Approximate values from a learned model.

- AgMg4Ba5 (P4/mmm, no. 123): ML-DFT (r2SCAN) bulk modulus 17.7 GPa
- V3Mg2O7 (P-1, no. 2): ML-DFT (r2SCAN) bulk modulus 170 GPa
- Ca2In3NiAu2 (I4/mmm): ML-DFT (r2SCAN) bulk modulus 69 GPa
- TcCdRbCl2O6 (P2_1, no. 4): ML-DFT (r2SCAN) bulk modulus 19.4 GPa
- Sr2AuCoLa (P4/nmm, no. 129): ML-DFT (r2SCAN) bulk modulus 32.6 GPa
- Nd4Ga3Sb8 (P-42m): ML-DFT (r2SCAN) bulk modulus 61 GPa
- Bi2S (Pnma, no. 62): ML-r²SCAN+rVV10 bulk modulus 31.8 GPa
- Bi2CuHf6 (P-62m, no. 189): ML-DFT (r2SCAN) bulk modulus 121 GPa
- Ga10PdSr3O20 (C2/m, no. 12): ML-DFT (r2SCAN) bulk modulus 121 GPa
- Ga2V3Yb2P5I2 (P4/mmm, no. 123): ML-DFT (r2SCAN) bulk modulus 48.4 GPa
- Hg2BaTe2O10 (P-1, no. 2): ML-DFT (r2SCAN) bulk modulus 62 GPa
- Ga2Cu4Dy3 (Pnma, no. 62): ML-r²SCAN+rVV10 bulk modulus 93 GPa
- Zn2MnAl3S8 (R-3m): ML-DFT (r2SCAN) bulk modulus 91 GPa
- YHfSi5Ir3 (Ibam, no. 72): ML-DFT (r2SCAN) bulk modulus 183 GPa
- CuRh2MgLi2As3 (Amm2, no. 38): ML-DFT (r2SCAN) bulk modulus 104 GPa
- RuTb2Ge2 (C2/m, no. 12): ML-DFT (r2SCAN) bulk modulus 103 GPa
- GaAlAsP (I212121): ML-DFT (r2SCAN) bulk modulus 82 GPa
- CdPbBr4 (I4_1/a, no. 88): ML-r²SCAN+rVV10 bulk modulus 31.0 GPa
- Pd2CuMn4 (Pmc2_1, no. 26): ML-DFT (PBEsol) bulk modulus 153 GPa
- Rh10H10CoN4O4 (P2_1/c, no. 14): ML-r²SCAN+rVV10 bulk modulus 173 GPa
- BiZnNi6Mn8Sb8 (Imm2, no. 44): ML-DFT (r2SCAN) bulk modulus 94 GPa
- CuIrBa2 (Pnc2, no. 30): ML-DFT (r2SCAN) bulk modulus 30.9 GPa
- ordered Cs0.5Rb0.5Bi (Pm-3m, no. 221): ML-r²SCAN+rVV10 bulk modulus 16.4 GPa
- VLi3F6 (P-3m1, no. 164): ML-r²SCAN+U bulk modulus 63 GPa
- AuCo4Y (C2, no. 5): ML-DFT (r2SCAN) bulk modulus 140 GPa
- ordered Hf0.25Zr0.75Mn2 (R3m, no. 160): ML-DFT (r2SCAN) bulk modulus 78 GPa
- AlIrTh (P4/nmm, no. 129): ML-DFT (r2SCAN) bulk modulus 114 GPa
- HfZr3Sb2As2 (P3m1): ML-DFT (r2SCAN) bulk modulus 115 GPa
- NiBe2ZrSO4 (P-4m2, no. 115): ML-DFT (r2SCAN) bulk modulus 173 GPa
- Hf3V2Si4Ge2AsO21 (P-1): ML-r²SCAN+U bulk modulus 180 GPa
- CeBa2GeTeO9 (C2/m, no. 12): ML-DFT (r2SCAN) bulk modulus 106 GPa
- Co8Zn3Ge5 (Pm-3m): ML-DFT (r2SCAN) bulk modulus 186 GPa